| Formula | Functional | Remark | Φ$_{Bn}$ [eV] |
|---|---|---|---|
| ML SnSe on a Cr (110) electrode | ML-r²SCAN+rVV10 with HSE06 band edges | this method failed a lab check | 0.78 |
| monolayer SnO on Cr(100) | ML-r²SCAN+rVV10 with HSE06 band edges | this method failed a lab check | 1.98 |
| monolayer SnS2 on NiTe2 | ML-r²SCAN+rVV10 with HSE06 band edges | this method failed a lab check | 0.25 |
| ML phosphorene on a RuAl (110) electrode | ML-r²SCAN+rVV10 with HSE06 band edges | this method failed a lab check | 0.43 |